At the ML-r²SCAN level, hexagonal SrCdNi$_2$Mo$_2$Rh$_3$ (P-6m2) shows an interband contribution to ε$_2$ at 1.25 eV of 35.4. According to ML-r2SCAN+rVV10, monoclinic Cu$_2$HgGeTe$_3$S (Cm) has an interband contribution to ε$_2$ at 1.25 eV of 9.3. At the ML-r²SCAN level, Sc8P3S4 (C2/m) shows an interband contribution to ε$_2$ at 1.25 eV of 13.9. According to ML-r²SCAN, monoclinic ZrWSr$_4$ (C2/m) has an interband contribution to ε$_2$ at 1.25 eV of 18.7. According to ML-r²SCAN, cubic ScAuRhSn (F-43m) has an interband contribution to ε$_2$ at 1.25 eV of 18.2. According to ML-r²SCAN, tetragonal Pd$_{12}$In$_3$Bi (P4/mmm) has an interband contribution to ε$_2$ at 1.25 eV of 39.8. According to ML-r²SCAN, hexagonal Ag$_3$Ir$_3$Pt (P6$_3$/m) has an interband contribution to ε$_2$ at 1.25 eV of 47.3. At the ML-r²SCAN level, Lu3PdGa3 (C2/m) shows an interband contribution to ε$_2$ at 1.25 eV of 28.5.